Estimates, from a fitted model

The reference value for the ML-estimated bandgap of LuLaBa3S6 is 2.69 electron volts.
The room-temperature ML-estimated band-gap energy of Si0.97Ge0.03 comes to 1.11 eV.